Surrogate-model predictions for known or invented materials (not calculations)

With ML-r2SCAN meta-GGA, we obtain for the (110) surface plane of ZrSnB4 (Cmmm, #65) a work function Φ of 4.42 eV.